Surrogate-model predictions

Compound & Method & Remark & Separation work [J m-2] \\
\hline
Na$_3$Sb(10$\bar{1}$0) (P6$_3$/mmc) on top of CdBr$_2$(0001) (P6$_3$mc) [4H polytype] & ML-predicted r²SCAN+rVV10 & - & 0.26 \\
Co$_2$FeAl(100) (Fm$\bar{3}$m) on top of Sr$_3$P$_2$O$_8$(0001) (R$\bar{3}$m) & ML-predicted r²SCAN+rVV10 & this method failed a lab check: work of separation & 0.64 \\